ML estimates for real and hypothetical materials:

ML-r2SCAN gives Zn3Sb2S8 (P-4n2) (at 300 K) a coherences' conductivity κC as a percentage of total lattice thermal conductivity of 3.1.